Calculated results with some random noise added

Q: What does approximate HSE06 give for the Si(B)–H(i) center in h-BN?
A: The charge-state transition level (2+/0) referenced to the VBM is 0.9 eV.

Q: What does approximate HSE06 give for Al on Ga's site next to interstitial N in wurtzite GaN [P63mc]?
A: The charge-state transition level (0/-) referenced to the VBM is 2.25 eV.

Task: estimate the approximate HSE06 result for the Nb(Hf)–H(i) center in monoclinic HfO2 [P21/c, No. 14].
Answer: charge-state transition level (-/2-) referenced to the VBM 4.75 eV

Q: What does approximate HSE06 give for the Ga(Al)–Zn(Al) center in AlN?
A: The charge-state transition level (+/0) under the CBM is 4.98 eV.

Q: What does approximate HSE06 give for Al on Zn's site next to interstitial H in InGaZnO4 [P2/m] (an ordered alloy)?
A: The binding energy (n-type limit, E_F = E_c, isolated defects minus complex) is -0.8 eV.

Q: What does approximate HSE06 give for the B(Si)–Ni(i) center in Si?
A: The charge-state transition level (0/-) referenced to the VBM is 0 eV.

Task: estimate the approximate HSE06 result for the O(i)–O(i) center in monoclinic O2Zr.
Answer: charge-state transition level (2-/4-) referenced to the VBM 2.78 eV

Task: estimate the approximate HSE06 result for the As(Si)–B(Si) center in 4H-CSi [P63mc, No. 186].
Answer: binding energy (p-type limit, E_F = E_v, isolated defects minus complex) 0.22 eV